Properties predicted by machine learning for possibly hypothetical materials (not simulated directly).

| compound | space group | case | method | remark | result |
|---|---|---|---|---|---|
| In<sub>0.8125</sub>Ga<sub>0.1875</sub>As/ZnSe<sub>0.125</sub>Te<sub>0.875</sub> interface, pseudomorphic on GaSb(001) | - | - | ML-HSE06 with spin–orbit coupling | this method failed a lab check | valence band offset E<sub>v</sub>(In<sub>0.8125</sub>Ga<sub>0.1875</sub>As) − E<sub>v</sub>(ZnSe<sub>0.125</sub>Te<sub>0.875</sub>) 0.2 eV |
| Rb<sub>3</sub>Sc<sub>9</sub>B<sub>10</sub>C<sub>6</sub>O<sub>42</sub> | C2/c | - | ML-r²SCAN | without LO-TO splitting | highest phonon wavenumber at q = 0 (without LO–TO splitting) 1926 cm⁻¹ |
| AgCd2AlS4 | Pmn21 | temperature: 300 | ML-r²SCAN | - | isotropic average of the lattice thermal conductivity tensor at room temperature without isotopic disorder (phonon Boltzmann equation, r2SCAN meta-GGA) 1.9 W/m·K |
| magnesium niobate (MgNb<sub>2</sub>O<sub>6</sub>) | C2/m | - | ML-r²SCAN | without LO-TO splitting | highest phonon wavenumber at q = 0 (without LO–TO splitting) 870 cm⁻¹ |
| BaNa<sub>3</sub>Sn<sub>3</sub>Bi<sub>5</sub> | Pmmn | - | ML-r2SCAN+rVV10 | - | heat of formation -0.3 eV atom⁻¹ |
| Li3Mn3Mo3O13 | Pm | - | ML-r2SCAN+U and HSE06 | - | static dielectric constant 15 |
| Li<sub>2</sub>MoBr<sub>6</sub> | I4/m | - | ML-r2SCAN+U+rVV10 | - | electron effective mass 2.0 m_e |
| YCo(BO3)2 | P-31c | at 300 K | ML-r2SCAN+U | - | lattice thermal conductivity without isotope scattering 15 W/m·K |
| TlRuCl<sub>6</sub> | C2/c | - | ML-r2SCAN+rVV10 | - | heat of formation -0.9 eV atom⁻¹ |
| amorphous Ce0.7Si0.3O1.65 on GaN | - | - | ML-r2SCAN with hybrid band edges | a learned potential made the glass; this method failed a lab check | conduction band discontinuity (Ce<sub>0.7</sub>Si<sub>0.3</sub>O<sub>1.65</sub> minus GaN) 1.5 eV |
| Mn<sub>2</sub>ZrSnO<sub>6</sub> | R3 | - | ML-r2SCAN+U | - | electron effective mass 0.4 m_e |
| AgSbTe | Pnma | (100) surface | ML-r²SCAN | - | surface energy γ 0.2 J/m^2 |